{"formula": "C4H6CoN14", "sg": "P-1", "xc": "ML-r2SCAN+rVV10", "F_vib(100 K) [meV per atom]": 177.6}
{"formula": "As1 In1 Si1", "sg": "No. 44", "case": "T/K = 300", "xc": "ML-DFT (r2SCAN)", "percent of heat-carrying phonon scattering due to four-phonon processes": 12.3}
{"formula": "KNaPtTe", "sg": "Pmmn", "xc": "ML-DFT (r2SCAN)", "energy of zero-point lattice vibrations [meV per atom]": 20.3}
{"formula": "Sb3 Sc4 Se1", "sg": "No. 65", "case": "neutral vacancy on the Se sublattice (V_{Se})", "xc": "ML-DFT (r2SCAN)", "net magnetic moment of the vacancy supercell relative to the pristine supercell [Bohr magnetons]": 0.002}
{"formula": "LaCoSiO6", "sg": "P312", "xc": "ML-r2SCAN+U", "minimum lattice thermal conductivity κ_min [W m-1 K-1]": 1.50}
{"formula": "BaSi2-type BaGe2", "xc": "ML-DFT (r2SCAN)", "largest gap in the phonon spectrum [1/cm]": 55}
{"formula": "Cd13 Ga2 Ru7 Ti1", "sg": "No. 148", "xc": "ML-DFT (r2SCAN)", "bare intraband plasma frequency ħω_p [eV]": 2.50}
{"formula": "Zr2Ga/GaN (0001) interface", "xc": "ML-r2SCAN with HSE06 band edges", "remark": "this method failed a lab check", "p-type Schottky barrier [eV]": 2.58}